crystal	symmetry	case	functional	remark	result
AgTaNb	Ibam	-	ML-r2SCAN meta-GGA	-	shear modulus 48 GPa
Co$_3$ZnGa$_3$	Pmmm	(103) facet	ML-RPBE	-	C adsorption energy (RPBE) 2.3 eV
amorphous SiO2/HfO2 with an oxide layer of 75% Lu and 25% U	-	-	ML-r2SCAN meta-GGA	a learned potential made the glass; this method failed a lab check; the HfO2 is largely crystalline	change in threshold voltage -0.14 V
NbSe$_2$–WSi$_2$N$_4$ monolayer interface	-	-	ML-r2SCAN+rVV10 with HSE06 band edges	this method failed a lab check	electron Schottky barrier 2.4 eV